SmBe2Co2NiO11 (P-1)
functional: ML-r²SCAN
remark: 4f levels left out
predicted band-gap energy: 0.38 eV